Predictions of a model fitted to DFT (not calculations):

1. Ta5In2N10 (P1), neutral nitrogen-site vacancy (VN), N-rich growth conditions: ML-r2SCAN meta-GGA E_f 0.79 eV
2. Bi3SbS6 (Pc), neutral sulfur-site vacancy (VS), S-rich growth conditions: ML-r²SCAN+rVV10 E_f 1.54 eV
3. Lu3AlS6 (Ia-3), neutral aluminum-site vacancy (VAl), Al-rich growth conditions: ML-r2SCAN meta-GGA E_f 5.89 eV
4. Na4LiCe3O8 (R-3m), neutral oxygen-site vacancy (VO), O-rich growth conditions: ML-r2SCAN meta-GGA E_f 5.53 eV